Estimates from a network trained on simulations for known or invented materials (not calculations)

rhombohedral CrIrPd2 (R3m) by ML-DFT-r2SCAN => reflectance (633 nm) 68.7 %
hexagonal NbMnGa (P-62m) by ML-DFT-r2SCAN => reflectance (633 nm) 55.5 %
monoclinic Cu3Si3Ni2B3Au3 (P21/m) by ML-DFT-r2SCAN => reflectance (633 nm) 56.6 %
orthorhombic YPtAl4 (Cmcm) by ML-DFT-r2SCAN => reflectance (633 nm) 58.1 %
monoclinic VNiAgZn (Cm) by ML-DFT-r2SCAN => reflectance (633 nm) 58.0 %
orthorhombic SrCa3GeSn3 (Pmm2) by ML-DFT-r2SCAN => reflectance (633 nm) 42.6 %
monoclinic Sr3P4Zn2 (C2/m) by ML-DFT-r2SCAN => reflectance (633 nm) 30.6 %
monoclinic Gd4BiSb2As (P2/m) by ML-r2SCAN+rVV10 => reflectance (633 nm) 37.9 %